Surrogate-model predictions

| crystal | theory | remark | work of separation W_sep [J/m^2] |
|---|---|---|---|
| film of monoclinic LuNbO₄(110) on trigonal MgBe₂N₂(0001) | ML-r²SCAN+rVV10 | - | 1 |
| film of rock-salt HoS(100) on β-BaCu₄S₃(010) | ML-r²SCAN+rVV10 | this method failed a lab check: work of separation | 0.91 |